Approximate values from a learned model for real and hypothetical materials.

Calculations on amorphous Ti87Pb13 oxide with ML-r2SCAN+rVV10 (remark: a learned potential made the glass) yield a formation energy of -3.13 eV/atom.
Calculations on glassy Si0.59Y0.24Al0.17O0.718N0.718 with ML-r2SCAN+rVV10 (remark: a learned potential made the glass) yield a formation energy of -2.24 eV/atom.
With ML-r2SCAN+rVV10, we obtain for glassy In19As34Se47 (remark: a learned potential made the glass) a formation energy of -0.25 eV/atom.
Calculations on glassy (SnO2)0.834(In2O3)0.07(ZnO)0.096 with ML-r2SCAN+rVV10 (remark: a learned potential made the glass) yield a formation energy of -1.73 eV/atom.
Calculations on glassy Fe64Hf9Ta7N20 with ML-r2SCAN meta-GGA (remark: a learned potential made the glass) yield a formation energy of -0.16 eV/atom.
Calculations on amorphous Fe95Al5 oxide with ML-r2SCAN+rVV10 (remark: a learned potential made the glass) yield a formation energy of -2.06 eV/atom.
With ML-r2SCAN+rVV10, we obtain for glassy Ge55Te4S41 (remark: a learned potential made the glass) a formation energy of -0.09 eV/atom.
Calculations on glassy (ZnO)0.889(K2O)0.111 with ML-r2SCAN+rVV10 (remark: a learned potential made the glass) yield a formation energy of -1.56 eV/atom.